Surrogate-model predictions for real and hypothetical materials (not simulated directly)

## amorphous Al₇Se₅₃S₄₀
ML-r2SCAN with HSE06's shift results
remark: a learned potential made the glass; this method failed a lab check
predicted E_Tauc: 1.62 eV

## SrIrAl₄ (No. 51)
ML-r²SCAN results
B_0: 70 GPa

## NiIrZn (No. 12)
ML-r²SCAN results
remark: without LO-TO splitting
highest-frequency Γ mode without LO–TO splitting: 263 cm-1

## Pr₂OS₂ (No. 14)
ML-r2SCAN+U results
average linear thermal expansion coefficient at 300 K: 10.3 ×10⁻⁶ K⁻¹

## Fm-3m KF(100) on P41212 SiO2(001)
ML-r2SCAN+rVV10 with HSE06 band edges results
ΔE_v (KF relative to SiO₂): 0.44 eV

## Cd₂RhTaO₆ (No. 87), H interstitial
ML-r2SCAN with HSE06 band edges results
remark: further charges may be stable
donor level (0/+1) above E_v: 2.49 eV

## Os(0001) contact to 1L-Sb₂Te₃
ML-r2SCAN+rVV10 with HSE06 band edges results
remark: this method failed a lab check
Schottky barrier height for electrons: -0.22 eV

## amorphous (TeO₂)₀.₆₆₇(Bi₂O₃)₀.₃₃₃
ML-r²SCAN results
remark: a learned potential made the glass
ε(0): 26.1

## AlₓGa₁₋ₓN (x = 0.3125)/MgₓZn₁₋ₓO (x = 0.1875) heterojunction on a (101̄0) GaN substrate
ML-HSE06 + SOC results
remark: this method failed a lab check
ΔE_v (Al₀.₃₁₂₅Ga₀.₆₈₇₅N relative to Mg₀.₁₈₇₅Zn₀.₈₁₂₅O): -0.09 eV

## CsLiNpSe₃ (No. 63)
ML-r2SCAN+rVV10 results
hole effective mass m_p*: 3.14 m_e

## InAlP₂(001) contacted by ZrIr₃
ML-r2SCAN with HSE06 band edges results
remark: this method failed a lab check
Schottky barrier height for electrons: 0.96 eV

## NbB on ZnO(000-1)
ML-r2SCAN with HSE06 band edges results
remark: this method failed a lab check
Schottky barrier height for electrons: -0.01 eV

## In₆Ga₈Ag₇Pd (No. 59)
ML-r²SCAN results
predicted energy band gap: 0.00 eV

## NaTaN2 (R-3m), (0001) surface
ML-r²SCAN results
valence band maximum below the vacuum level: 1.58 eV

## P63/mmc Zn(0001) on Cmc21 Ca3Ti2O7(100)
ML-r2SCAN+rVV10 with HSE06 band edges results
remark: this method failed a lab check
Schottky barrier height for electrons: 0.65 eV

## amorphous (HfO₂)₀.₄₉(SiO₂)₀.₂₆(ZrO₂)₀.₂₅
ML-r²SCAN results
remark: a learned potential made the glass
ε(0): 14.8